A fitted model's guesses for real and hypothetical materials (not simulated directly):

We ran ML-r2SCAN on hexagonal CInNbTi(10$\bar{1}$6) (space group P$\bar{6}$m2) and found that its surface energy per unit area is 2.03 J/m^2.

When cubic CuIn$_{2}$S$_{4}$ (space group Fd$\bar{3}$m) is calculated with ML-r2SCAN, the predicted energy band gap is 0.00 eV.

When amorphous Ga80B20 oxynitride with 56% N is calculated with ML-r²SCAN+rVV10 (remark: a learned potential made the glass), the Young's modulus is 131 GPa.

When orthorhombic Ga$_{2}$InScTe$_{15}$Y$_{6}$(100) (space group Pma2) is calculated with ML-r²SCAN+rVV10, the VBM depth below vacuum is 5.08 eV.

When orthorhombic Cu$_{3}$F$_{2}$GeO$_{4}$(100) (space group Pnma) (from the bulk band edges) is calculated with ML-HSE06, the VBM depth below vacuum is 8.05 eV.

When a Ge dopant on a S site ($\mathrm{Ge_{S}}$) in orthorhombic Hg$_{2}$MgS$_{3}$ (space group Imm2) is calculated with an ML model of the study of a defect (r²SCAN+rVV10, against HSE06's band edges) (remark: further charges may be stable), the ΔH$_{f}$ of the defect at E$_{F}$ = E$_{VBM}$ + E$_{g}$/2 in its most favorable growth limit is 2.38 eV.

When monoclinic Nb$_{2}$O$_{5}$Sn(20$\bar{1}$) (space group C2/m) is calculated with ML-r2SCAN, the surface energy per unit area is 0.39 J/m^2.

When tetragonal Bi$_{15}$Cu$_{2}$Pt$_{9}$Sc$_{2}$Sn$_{5}$ (space group P4/mmm) is calculated with ML-r2SCAN, the formation enthalpy is -0.29 eV atom⁻¹.

We ran ML-r2SCAN on tetragonal As$_{4}$In$_{2}$SiSr (space group I$\bar{4}$2m) and found that its shear modulus of elasticity is 20.1 GPa.

When monoclinic AsIr$_{6}$Se$_{5}$ (space group C2/m) is calculated with ML-r²SCAN+rVV10, the incompressibility is 172 GPa.

When single-layer TiS$_{3}$/Sc (0001) is calculated with ML-r²SCAN+rVV10 with HSE06 band edges (remark: this method failed a lab check), the barrier height Φ$_{Bn}$ is -0.05 eV.

We ran an ML model of an optimally tuned hybrid with spin-orbit coupling on trigonal C$_{2}$Cs$_{2}$Pt (space group P$\bar{3}$m1) and found that its predicted energy band gap is 2.03 eV.

We ran ML-r2SCAN on hexagonal BCa$_{3}$O$_{3}$Sb (space group P6$_{3}$/mmc) (300 K) and found that its phonon thermal conductivity of the isotopically pure crystal is 2.72 W/mK.

We ran ML-r2SCAN on a dilute O solute in Al (space group P4132) and found that its solution energy referenced to the solute's elemental chemical potential is -2.22 eV.

When monolayer MoSSe (S side down) on Cu3Au(111) is calculated with ML-r²SCAN+rVV10 with HSE06 band edges (remark: this method failed a lab check), the barrier height Φ$_{Bn}$ is 0.39 eV.

We ran ML-r2SCAN on tetragonal MnSe$_{4}$SnTl$_{2}$(103) (space group I$\bar{4}$2m) (from the bulk band edges) and found that its VBM depth below vacuum is 4.86 eV.